Estimates, from a fitted model

Columns: ML-estimated transverse sound speed [km s⁻¹]; ML-estimated total thermal conductivity [W/(m K)]
TiRuRh = 2.90, 15
Ag0.99Mn0.01 = 1.66, 280
W2AlC = 3.05, 27
Co2MnSn0.93Sb0.07 = 2.92, 35
YMnNi = 2.38, 7.2
Sr8ZnCo3N8 = 2.74, 2.0
Zr1.11Fe0.01Ir0.98Sb0.9 = 2.52, 8
CaCu2Sb2 = 1.81, 24
Sn2CS = 2.11, 11
Sc3Mo6S14Cl17 = 1.84, 1.6
LaDy2Au = 1.44, 4.7
ZrN0.8602P0.0748 = 4.59, 33
MnAg2As2S5 = 1.80, 0.58
VSn3 = 2.33, 4.5
PdGa2 = 1.79, 54
Fe2AlC = 4.03, 18
Cd3Ga2Si3O12 = 3.46, 3.5
NiCoSb = 2.47, 23
F2 = 1.38, 2.3
SnRu0.98Rh0.02Sb = 2.61, 6.8
CaCo5P3 = 3.78, 4.6
tetragonal Cu0.9Ag0.1InSe2 (I-42d) = 1.94, 3.1
TiGeTe3 = 1.76, 1.3
monoclinic W0.9Te0.1O3 (P21/c) = 2.93, 5.6